Surrogate-model predictions

- theta-Al2O3, Cl_i interstitial paired with a H interstitial: ML-HSE06 (remark: shallow levels aren't counted) transition level below conduction band (0/-2) 1.43 eV
- hexagonal GaN, nearest-neighbor pair of interstitial Mn and Hf in place of one Ga atom: ML-HSE06 (remark: shallow levels aren't counted) ε(+2/+1) measured down from the conduction band edge 1.42 eV
- monoclinic HfO2 (P21/c), Cr atom at an interstitial site beside a Sn atom occupying a Hf site: ML-predicted HSE06 (remark: shallow levels aren't counted) transition level below conduction band (+2/+1) 2.89 eV
- anatase (TiO2), Mg atom occupying a Ti site next to Se substituting for O: ML-predicted HSE06 (remark: shallow levels aren't counted) transition level below conduction band (+4/+2) 2.03 eV